A fitted model's guesses for known or invented materials:

At the ML-DD-RSH-CAM level, W on the Sb site (W_Sb) in YPdSb (No. 216) (remark: further charges may be stable) shows a (0/+1) charge transition level above the VBM of 0.01 eV.

At the ML-r2SCAN meta-GGA level, Ge(100) with a WB2 overlayer shows an interfacial energy σ of 1.83 J/m2.

At the ML-r2SCAN+D3 level, amorphous Ge5Ga6Te79Se10 (remark: a learned potential made the glass) shows an estimated band gap (tail states excluded) of 0.92 eV.

According to ML-r2SCAN meta-GGA, PtSi2O6 (No. 15) has a static εr of 5.77.

At the ML-r2SCAN meta-GGA level, RbNaTlF5 (No. 15) shows an estimated VBM–CBM gap of 3.93 eV.

According to an ML model of a dielectric-dependent hybrid + SOC, a Na0.5K0.5TaO3/SrTi0.25Hf0.75O3 heterostructure on a (001) Sr0.5Pb0.5Hf0.5Sn0.5O3 substrate (remark: this method failed a lab check) has a valence band discontinuity ΔEv (positive if higher in K0.5Na0.5TaO3) of 0.26 eV.

According to ML-HSE06 hybrid DFT, a-Sc0.4Mg0.3Ga0.3O0.68N0.45 (remark: a learned potential made the glass) has an estimated Eg including tail states of 3.38 eV.

According to ML-r2SCAN+rVV10, K4ZnAs2 (R-3m) has a shear modulus μ of 7.6 GPa.